AgTaO3/Sr0.5Ca0.5Hf0.25Sn0.75O3 heterojunction (substrate: SrTiO3(001)) by an ML model of a dielectric-dependent hybrid + spin-orbit coupling (remark: this method failed a lab check) → conduction band offset (Sr0.5Ca0.5Hf0.25Sn0.75O3 relative to AgTaO3) 1.3 eV
KSbO3/SrTiO3 on SrTiO3(001) by an ML model of a dielectric-dependent hybrid + spin-orbit coupling (remark: this method failed a lab check) → conduction band offset (SrTiO3 relative to KSbO3) 2.8 eV
Sr0.5Pb0.5Zr0.25Ti0.75O3/SrSnO3 heterojunction (substrate: LaScO3(001)) by an ML model of a dielectric-dependent hybrid + spin-orbit coupling (remark: this method failed a lab check) → conduction band offset (SrSnO3 relative to Sr0.5Pb0.5Zr0.25Ti0.75O3) 0.1 eV
PbZr0.5Ti0.5O3/Sr0.5Pb0.5SnO3 heterojunction (substrate: PbSnO3(001)) by an ML model of a dielectric-dependent hybrid + spin-orbit coupling (remark: this method failed a lab check) → conduction band offset (Sr0.5Pb0.5SnO3 relative to PbZr0.5Ti0.5O3) -0.4 eV
PbSn0.5Ti0.5O3/SrSnO3 heterojunction (substrate: K0.5Ag0.5NbO3(001)) by an ML model of a dielectric-dependent hybrid + spin-orbit coupling (remark: this method failed a lab check) → conduction band offset (SrSnO3 relative to PbSn0.5Ti0.5O3) -0.1 eV
PbTiO3/CaHf0.75Sn0.25O3 heterojunction (substrate: KTa0.75Nb0.25O3(001)) by an ML model of a dielectric-dependent hybrid + spin-orbit coupling (remark: this method failed a lab check) → conduction band offset (CaHf0.75Sn0.25O3 relative to PbTiO3) 2.8 eV
PbTiO3/LaScO3 heterojunction (substrate: SrTiO3(001)) by an ML model of a dielectric-dependent hybrid + spin-orbit coupling (remark: this method failed a lab check) → conduction band offset (LaScO3 relative to PbTiO3) 2.8 eV
NaSbO3/BiGaO3 heterojunction (substrate: AgTaO3(001)) by an ML model of a dielectric-dependent hybrid + spin-orbit coupling (remark: this method failed a lab check) → conduction band offset (BiGaO3 relative to NaSbO3) 1.7 eV